Approximate values: calculated results with some random noise added.

Using approximate HSE06, we find that the association energy (positive = bound) for C_O[3+] + F_i[1-] → (C_O-F_i)[2+] for a carbon-on-oxygen substitution next to a fluorine interstitial (C_O–F_i) in monoclinic zirconium(IV) oxide (remark: C_O–F_i(+2) can rearrange into a lower defect; C_O–F_i can rearrange into a lower defect; F_i can rearrange into a lower defect) is 2.07 eV.
Note that the approximate r²SCAN association energy (positive = bound) for Se_Si[1+] + Te_Si[1+] → (Se_Si-Te_Si)[2+] for selenium on a lattice site next to tellurium on a lattice site (Se_Si–Te_Si) in c-elemental silicon is about 1.35 eV.
The approximate HSE06 association energy (positive = bound) for N_O[2+] + N_O[2+] → (N_O-N_O)[4+] for a nitrogen-on-oxygen substitution next to a nitrogen-on-oxygen substitution (N_O–N_O) in polar orthorhombic hafnium(IV) oxide (#29) (remark: N_O–N_O(+4) may not be converged) is 2.8 eV.
At the approximate HSE06 level, the association energy (positive = bound) for V_O[1+] + V_O[1+] → (V_O-V_O)[2+] for an oxygen monovacancy next to an oxygen monovacancy (V_O–V_O) in HfZrO4 (hafnium zirconate) (#7, ordered alloy phase) is -0.01 eV.
Property: association energy (positive = bound) for p-type limit, EF = Ev; system: Si on As's site next to Si on Ga's site in zinc-blende GaAs (F-43m); approximate HSE06 value: about 0.76 eV.
Note on a carbon-on-phosphorus substitution next to a phosphorus monovacancy (C_P–V_P) in cubic indium monophosphide (#216): association energy (positive = bound) for C_P[1-] + V_P[3+] → (C_P-V_P)[2+] with approximate HSE06 is 0.7 eV.
If you need the association energy (positive = bound) for Sr_Hf[2-] + Ta_Hf[1+] → (Sr_Hf-Ta_Hf)[1-] for Sr on Hf's site next to Ta on Hf's site in HfO2 (Pca21), approximate PBE0 gives 0.39 eV.
Evaluating the association energy (positive = bound) for Mg_Al[0] + Zn_Al[1+] → (Mg_Al-Zn_Al)[1+] for a magnesium-on-aluminum substitution next to a zinc-on-aluminum substitution (Mg_Al–Zn_Al) in w-aluminium nitride with approximate PBE0 gives about 0.45 eV.
Turning to a magnesium-on-silicon substitution next to a phosphorus-on-silicon substitution (Mg_Si–P_Si) in β-trisilicon tetranitride, the approximate HSE06 association energy (positive = bound) for Mg_Si[0] + P_Si[1+] → (Mg_Si-P_Si)[1+] amounts to about 0.3 eV.
For S on O's site next to Zn on Ga's site in β-Ga2O3 (C2/m) (remark: S_O(+4) may not be converged; the host may rearrange around S_O(+4)), we find the approximate HSE06 association energy (positive = bound) for S_O[4+] + Zn_Ga[1-] → (S_O-Zn_Ga)[3+] to be 2.16 eV.
Approximate HSE06 puts the association energy (positive = bound) for N_O[3+] + Y_Hf[1-] → (N_O-Y_Hf)[2+] for a nitrogen-on-oxygen substitution next to an yttrium-on-hafnium substitution (N_O–Y_Hf) in monoclinic hafnium(IV) oxide (remark: the host may rearrange around N_O–Y_Hf(+2); the host may rearrange around N_O(+3)) at 0.96 eV.
Approximate HSE06 predicts the association energy (positive = bound) for S_As[1+] + S_As[1+] → (S_As-S_As)[2+] for S on As's site next to S on As's site in CuAu-I ordered InGaAs2 (P-4m2, an ordered alloy) to be about -0.34 eV.
The association energy (positive = bound) for Ti_Zr[0] + F_i[1+] → (Ti_Zr-F_i)[1+] obtained with approximate HSE06 for Ti on Zr's site next to interstitial F in monoclinic ZrO2 (P21/c) (remark: Ti_Zr–F_i(+1) can rearrange into a lower defect; Ti_Zr–F_i(+1) is lower with its parts further apart; the host may rearrange around Ti_Zr–F_i(+1); a lower state of Ti_Zr–F_i(+1) may be missing; Ti_Zr–F_i can rearrange into a lower defect; F_i(+1) can rearrange into a lower defect; F_i can rearrange into a lower defect) is -0.06 eV.
System: an yttrium-on-hafnium substitution next to an oxygen monovacancy (Y_Hf–V_O) in HfZrO4 (hafnium zirconate) (#7, ordered alloy phase); functional: approximate HSE06; association energy (positive = bound) for Y_Hf[1-] + V_O[2-] → (Y_Hf-V_O)[3-]: -0.01 eV.
The approximate HSE06 number for the association energy (positive = bound) for Hf_In[1+] + N_O[4+] → (Hf_In-N_O)[5+] of a hafnium-on-indium substitution next to a nitrogen-on-oxygen substitution (Hf_In–N_O) in c-diindium trioxide (remark: Hf_In–N_O(+5) has rearranged away from the named sites; Hf_In–N_O(+5) may not be converged) is -1.3 eV.
Approximate HSE06 association energy (positive = bound) for Fe_Ga[0] + N_i[1-] → (Fe_Ga-N_i)[1-] for an iron-on-gallium substitution next to a nitrogen self-interstitial (Fe_Ga–N_i) in wurtzite gallium mononitride: about 1.22 eV.
The association energy (positive = bound) for C_O[4+] + Li_i[1+] → (C_O-Li_i)[5+] for a carbon-on-oxygen substitution next to a lithium interstitial (C_O–Li_i) in β-gallium sesquioxide (#12) (remark: C_O–Li_i(+5) may not be converged; the host may rearrange around C_O–Li_i(+5)), according to approximate HSE06, is -1.43 eV.
Approximate HSE06 | a gallium-on-titanium substitution next to a niobium-on-titanium substitution (Ga_Ti–Nb_Ti) in rutile titanium(IV) oxide (remark: sensitive to the host's soft mode) | association energy (positive = bound) for Ga_Ti[1-] + Nb_Ti[1+] → (Ga_Ti-Nb_Ti)[0] | 0.06 eV
